Estimates, from a fitted model

# ML-estimated thermal conductivity [W m⁻¹ K⁻¹]; ML-estimated formation enthalpy [eV/atom]; ML-estimated Debye temperature Θ_D [K]; ML-estimated hardness [HV]
Ca1.008Mg0.984Fe0.005Mn0.0028Pd0.0002C2O6, 5.7 -2.39 581 380
copper(I) tetrathiomolybdate, 5.00 -0.50 249 280
Mn3Ge2Te6 [P-31c], 1.50 -0.34 156 160
Fe3LaC15N9Cl15, 2.18 -0.27 203 180
NdLiS2, 1.99 -2.06 313 260
trigonal La1.96Nd0.04O3 [P-3m1, no. 164], 2.73 -3.74 341 572
Sc2CuO4, 7.1 -2.99 520 900
Ag3Se2, 0.384 -0.11 161 46
TbCu2Sb2, 17.9 -0.56 242 300
Al3Sm6LiO14, 2.26 -3.63 449 900
Ca0.8Zn0.2O, 4.81 -2.98 562 645
Ga0.86In0.14AgSe2, 0.72 -0.51 195 200
NaGeP, 4.08 -0.37 353 360
Sr(HO)2 [P-3m1], 8.5 -2.01 335 270
cobaltic oxide, 17.2 -1.27 619 1700
MoSm3S6Br3, 0.86 -1.75 222 240
Rb3NdAs2S8, 0.77 -1.08 183 120
Cd0.54Ba0.46O, 2.53 -2.07 308 430
TaScLi3Cl3O16, 1.67 -1.23 342 210
Cu3NbS3.93Se0.07, 3.82 -0.71 289 340
Mg0.82Zn0.18O, 9.4 -2.88 798 900
NaTi2InO6, 2.83 -2.77 543 732
NiGaY, 13.2 -0.64 304 553
RbCo2BrO6, 1.96 -1.00 281 410